These calculated values have been blurred a little, so none is exact

| crystal | system | functional | defect-pair binding energy for F_O(+1) + Ti_Hf(0) → F_O–Ti_Hf(+1) [eV] |
|---|---|---|---|
| polar orthorhombic HfO2 | nearest-neighbour configuration of one Ti atom in place of a host Hf atom and F substituting for O | approximate HSE06 | 0.42 |